Estimates, from a fitted model

Each compound, then its ML-estimated band gap energy [eV]
RbNi₂BCl₂O₃ 3.64
La₁.₉Ce₀.₁Co₂Se₂O₃ 1.40
Cs₄HgS₂.₄Se₁.₆HO₀.₅ 2.08
Cs₂AgBiBr₁.₅I₄.₅ 1.99
Sr₃S₄ 2.61
Na6Zr2Te7 1.50
Zn₆Cd₂Ga₃Ag₉Se₁₇ 1.65
TlAgPSe₃ 1.87